Properties predicted by machine learning for possibly hypothetical materials (not first-principles results)

ML-r2SCAN+U run on Ag2 Cu1 F6 Pd1 (P21/c) finished: largest spin moment within a sphere = 1.20 μB
ML-DFT (r2SCAN) run on Cd1 Cu1 Pd2 (P4/mmm) finished: largest spin moment within a sphere = 0.33 μB
ML-DFT (r2SCAN) run on Ir5 Nb2 Ru1 (Amm2) finished: largest spin moment within a sphere = 0.42 μB
ML-DFT (r2SCAN) run on HfCoAl2 (P4/mmm) finished: largest spin moment within a sphere = 0.73 μB
ML-DFT (r2SCAN) run on As2 Fe1 Ir1 Zn1 (I-4m2) finished: largest spin moment within a sphere = 2.67 μB
ML-r2SCAN+U run on Ca1 Co4 F16 Mg1 Ni2 (P-1) finished: largest spin moment within a sphere = 2.61 μB
ML-r2SCAN+U run on Ni1 O6 Si1 W1 (I41/amd) finished: largest spin moment within a sphere = 1.74 μB
ML-r2SCAN+U run on Hf1 Mn1 Mo1 O6 (P42nm) finished: largest spin moment within a sphere = 3.76 μB
ML-r2SCAN+rVV10 run on Mn1 Sb2 Sr1 (P31m) finished: largest spin moment within a sphere = 4.18 μB
ML-r2SCAN+U run on FeTlF5 (Immm) finished: largest spin moment within a sphere = 3.91 μB
ML-DFT (r2SCAN) run on Al1 Pt8 V2 (C2/m) finished: largest spin moment within a sphere = 1.34 μB
ML-DFT (r2SCAN) run on Bi2 Ce1 Ir1 (Cmcm) finished: largest spin moment within a sphere = 0.99 μB
ML-DFT (r2SCAN) run on Ga1 Pt4 Si1 V8 (R-3m) finished: largest spin moment within a sphere = 1.19 μB
ML-DFT (r2SCAN) run on Cu4 Fe4 Hf2 Si4 Y3 (Pm) finished: largest spin moment within a sphere = 2.38 μB
ML-DFT (r2SCAN) run on Cu1 Ge2 (P6/mmm) finished: largest spin moment within a sphere = 0.36 μB
ML-DFT (r2SCAN) run on Al1 Fe1 Ga11 (C2/m) finished: largest spin moment within a sphere = 1.70 μB